# Values estimated by a neural network (not first-principles results)

Within ML-DFT-r2SCAN, LiKUSe3 (Cmcm) is found to have a ΔHf (incl. SOC) of -1.56 eV atom⁻¹.
Sr3Sn2Ge2S5N2 (C2/c) was studied in ML-r2SCAN+rVV10, where its energy offset of the second conduction band from the first equals 0.08 eV.
CoCuGaIrNi2Re (P3m1) was studied in ML-DFT-r2SCAN, where its magnetic moment equals 0.001 μB per atom.
B4Cu12Mo6Rh3 (P-1) was studied in ML-DFT-r2SCAN, where its reflectance (λ = 650 nm) equals 61.9 %.
Within ML-DFT-r2SCAN, Cu2GeY (P6222) is found to have a width of the widest forbidden frequency range between phonon bands of 5 cm-1.
Within ML-DFT-r2SCAN, Ca6O11Ta2 (P1) is found to have an effective g33 along the optimum direction of 17 mV m/N.
Fe3Ge17Mn9Sr6 (Pm) was studied in ML-DFT-r2SCAN, where its interband imaginary permittivity ε″ at 0.5 eV equals 32.7.
Within ML-DFT-r2SCAN, LiSbTi (Pnma) is found to have an interband imaginary permittivity ε″ at 2 eV of 13.5.
Within ML-DFT-r2SCAN, BaSrMgIn (F-43m) (remark: probably metallic, and in good metals electrons carry most of the heat) is found to have an amorphous limit of the lattice thermal conductivity of 0.349 W/(m K).
Within ML-DFT-r2SCAN, Hf3Cu2Au (P4mm) is found to have an interband imaginary permittivity ε″ at 1 eV of 24.6.
Al5Co3Ga3MgNi (P-3m1) was studied in ML-DFT-r2SCAN, where its interband imaginary permittivity ε″ at 5 eV equals 11.8.
A (010) slab of AsN3Zn2 (Cmc21) was studied in ML-DFT-r2SCAN, where its predicted Eg(surface) equals 1.83 eV.
O4ScTa (C2221) was studied in ML-DFT-r2SCAN, where its V/N equals 12.0 Å^3/atom.
SrThN2 (R-3m) was studied in ML-r2SCAN shifted to the HSE06 gap, where its ordinary refractive index at 589 nm equals 2.90.
Within ML-DFT-r2SCAN, Cu4MgTh (F-43m) is found to have a reflectance (λ = 550 nm) of 62.1 %.
SrZn5Ga2 (Immm) was studied in ML-DFT-r2SCAN, where its interband imaginary permittivity ε″ at 5 eV equals 4.44.